Estimated by a model fitted to DFT

ML-estimated HSE06 predicts that a defect pair of Be replacing Al and Cl replacing O in alpha-aluminum oxide (remark: shallow levels aren't counted) has a (3+/2+) charge transition level above the VBM of 0.04 eV.